Values estimated by a neural network:

[ML-r2SCAN+rVV10 with HSE06 band edges] cubic LaMg(100)/hexagonal MoTe2(0001) interface (remark: this method failed a lab check): electron barrier height = 0.35 eV
[ML-r2SCAN] trigonal Ba1 I1 O6 Y1 (No. 149): r2SCAN electronic dielectric constant = 3.20